At the ML-r²SCAN+rVV10 level, amorphous Ge25Sb17Ga18Se40 (remark: a learned potential made the glass) shows a formation energy of -0.22 eV/atom. According to ML-r²SCAN+rVV10, amorphous Ni83Zn17 oxide (remark: a learned potential made the glass) has a formation energy of -1.37 eV/atom. At the ML-r²SCAN+rVV10 level, amorphous Zr67C33 oxide (remark: a learned potential made the glass) shows a formation energy of -3.20 eV/atom. According to ML-r2SCAN meta-GGA, amorphous Cu48B33Ti19 (remark: a learned potential made the glass) has a formation energy of -0.15 eV/atom. According to ML-r²SCAN+rVV10, amorphous In35Sc9Se56 (remark: a learned potential made the glass) has a formation energy of -0.77 eV/atom. According to ML-r²SCAN+rVV10, amorphous Hf0.45Ti0.34Nb0.13La0.08O2.025 (remark: a learned potential made the glass) has a formation energy of -3.49 eV/atom. At the ML-r²SCAN+rVV10 level, amorphous Ge30Se13Te57 (remark: a learned potential made the glass) shows a formation energy of 0.02 eV/atom. According to ML-r2SCAN meta-GGA, amorphous N42Ni58 (remark: a learned potential made the glass) has a formation energy of 0.22 eV/atom. At the ML-r²SCAN+rVV10 level, amorphous La0.76Zr0.24O1.62 (remark: a learned potential made the glass) shows a formation energy of -3.70 eV/atom. At the ML-r2SCAN meta-GGA level, Co29Fe55Si16 glass (remark: a learned potential made the glass) shows a formation energy of -0.05 eV/atom. At the ML-r²SCAN+rVV10 level, amorphous La64Al36 oxynitride with 70% N (remark: a learned potential made the glass) shows a formation energy of -2.08 eV/atom. At the ML-r2SCAN meta-GGA level, amorphous Si38B30Fe32 (remark: a learned potential made the glass) shows a formation energy of 0.09 eV/atom. According to ML-r²SCAN+rVV10, amorphous Si0.76Ta0.24O2.12 (remark: a learned potential made the glass) has a formation energy of -2.97 eV/atom. According to ML-r²SCAN+rVV10, amorphous As37Se51Te9S3 (remark: a learned potential made the glass) has a formation energy of -0.01 eV/atom. At the ML-r²SCAN+rVV10 level, amorphous Ta0.86Hf0.1Si0.04O2.43 (remark: a learned potential made the glass) shows a formation energy of -3.08 eV/atom. At the ML-r²SCAN+rVV10 level, amorphous Ge52In20P28 (remark: a learned potential made the glass) shows a formation energy of -0.08 eV/atom. According to ML-r2SCAN meta-GGA, amorphous Si–B (20 at.% Si and 80 at.% B) (remark: a learned potential made the glass) has a formation energy of 0.15 eV/atom. According to ML-r²SCAN+rVV10, amorphous Co37Al32Zn31 oxide (remark: a learned potential made the glass) has a formation energy of -2.25 eV/atom. At the ML-r²SCAN+rVV10 level, amorphous Sr0.59B0.41O1.205 (remark: a learned potential made the glass) shows a formation energy of -3.02 eV/atom. According to ML-r²SCAN+rVV10, amorphous P0.4Si0.32B0.22Ba0.06O2.03 (remark: a learned potential made the glass) has a formation energy of -2.62 eV/atom. According to ML-r²SCAN+rVV10, amorphous Y0.65Al0.35O1.5 (remark: a learned potential made the glass) has a formation energy of -3.64 eV/atom. At the ML-r²SCAN+rVV10 level, amorphous Y0.41Hf0.38Ti0.21O1.795 (remark: a learned potential made the glass) shows a formation energy of -3.73 eV/atom. According to ML-r2SCAN meta-GGA, Fe71Nb10P19 glass (remark: a learned potential made the glass) has a formation energy of -0.14 eV/atom. According to ML-r²SCAN+rVV10, amorphous Ge7S87Se6 (remark: a learned potential made the glass) has a formation energy of 0.01 eV/atom.